| compound | space group | theory | dielectric loss factor ε″ at 633 nm wavelength |
|---|---|---|---|
| Y₂RhMg₃ | Fmmm, No. 69 | ML-r2SCAN meta-GGA | 13 |
| Zn₄AsO₃ | I4/mmm, No. 139 | ML-r2SCAN meta-GGA | 2 |
| Hf₂ZrC₂ | R-3m, No. 166 | ML-r2SCAN meta-GGA | 15 |
| In₇Ag₇Ir₃Pd₃ | P-1, No. 2 | ML-r2SCAN meta-GGA | 16 |
| Zr₆TaGe₅ | P2/m, No. 10 | ML-r2SCAN meta-GGA | 19 |
| V₆Si₄Sn₂W₇ | Fddd, No. 70 | ML-r2SCAN meta-GGA | 25 |
| Y₈Bi₅Sn₃Te₂₄ | I-42m, No. 121 | ML-r2SCAN+rVV10 | 10 |
| Cu₃Ni₄In | I4/mmm, No. 139 | ML-r2SCAN meta-GGA | 17 |
| Ru₂HfLi | Fm-3m, No. 225 | ML-r2SCAN meta-GGA | 12 |
| La₃CeHfN₃ | P6₃/mmc, No. 194 | ML-r2SCAN meta-GGA | 11 |
| Li₂Ga₃NiIrPd | P4/nmm, No. 129 | ML-r2SCAN meta-GGA | 16 |
| CuPt₄S₈ | R-3m, No. 166 | ML-r2SCAN meta-GGA | 10 |
| Sr3Ni2Au3 | C2/m | ML-r2SCAN meta-GGA | 14 |
| ScCuIr | Imma, No. 74 | ML-r2SCAN meta-GGA | 26 |
| ScZr₂Rh₂ | I4/mmm, No. 139 | ML-r2SCAN meta-GGA | 20 |
| ZnIn₂Si₂Rh₂Pb | P3m1, No. 156 | ML-r2SCAN meta-GGA | 20 |